{"formula": "amorphous Si85Al15 oxynitride with 51% N", "xc": "ML-r2SCAN with HSE06's shift", "remark": "a learned potential made the glass; this method failed a lab check", "predicted Tauc gap [eV]": 5.19}
{"formula": "SrCu3Al9", "sg": "R32", "xc": "ML-r²SCAN", "plasma frequency [eV]": 4.07}